All results below come from a machine-learned surrogate that estimates what the named method would give; none is a calculation or measurement. Some random noise has been added.

Estimated solute segregation energy (energy with the dopant at its preferred interface site less that with it in the semiconductor) for an interstitial Co atom where ZrW2 (relaxed from COD 1540828) meets Si(110) (remark: an idealized interface) (ML-r2SCAN): -2.5 eV.
In the case of a vacancy decorated with one As and three Ga on adjacent substitutional sites in germanium (remark: all defects neutral), the total vacancy-dopant binding energy from ML-HSE06 is 3.0 eV.
As for Hf at an interstitial site held at a vacancy decorated with two S on adjacent substitutional sites in silicon (remark: all defects neutral), the stepwise interstitial binding energy with ML-HSE06 comes out at 2.72 eV.
The ML-HSE06 binding energy (cost of moving the two defects far apart, all species neutral) for one In atom in place of a host Si atom and N at a site normally held by Si side by side in SiGe, ordered as zinc blende (the real alloy is random) is about 1.44 eV.
What does ML-HSE06 give for the defect-defect binding energy of substitutional Y on the Ge site and P substituting for Si in adjacent positions in the SiGe, ordered as zinc blende (the real alloy is random) lattice (remark: all defects neutral)? about 2.3 eV.
